Estimates for ideal, clean interfaces

Ti(0001)/HfSi(111) interface | surrogate r2SCAN+rVV10 (remark: this method has passed no lab check, and failed one on pairs that react) | work of separation: 4.1 J/m²
Hf5Ge3(0001) (P63/mcm) on Ba2ZnN2(101) (I4/mmm) | surrogate r2SCAN+rVV10 (remark: this method failed a lab check: work of separation) | work of separation: 2.2 J/m²
Al(001) on NiSi2(111) (fluorite structure) | surrogate r2SCAN+rVV10 (remark: this method has passed no lab check, and failed one on pairs that react) | work of separation: 1.9 J/m²
KErTe2(0001) (R-3m) on Si3N4(10-10) (P63/m) | surrogate r2SCAN+rVV10 | work of separation: 0.9 J/m²
Rh(111) (Fm-3m) on PbBr2(001) (Pnma) | surrogate r2SCAN+rVV10 (remark: this method failed a lab check: work of separation) | work of separation: 1 J/m²
Th(110) (Fm-3m) on ZrGeO4(001) (I41/a) | surrogate r2SCAN+rVV10 (remark: this method failed a lab check: work of separation) | work of separation: 2.5 J/m²
R-3m CaCN2(01-12) on P21/c Sr2B2O5(101) | surrogate r2SCAN+rVV10 | work of separation: 0.7 J/m²
YIr2(110) (Fd-3m) on TaSi2(10-10) (P6422) | surrogate r2SCAN+rVV10 | work of separation: 4.9 J/m²
CuAu(101)/rutile-type TiO2(110) interface | surrogate r2SCAN+rVV10 (remark: this method failed a lab check: a work of adhesion's change between two substrates) | work of separation: 1 J/m²
Cmcm ZrGe2(021) on P63/mcm Ti5Si3(10-11) | surrogate r2SCAN+rVV10 | work of separation: 3 J/m²
Fm-3m ScSb(100) on P-3m1 CaCd2As2(10-11) | surrogate r2SCAN+rVV10 (remark: this method failed a lab check: work of separation) | work of separation: 0.7 J/m²
NbTe2(10-1) (C2/m) on Ni2Si(001) (Pnma) | surrogate r2SCAN+rVV10 | work of separation: 1.5 J/m²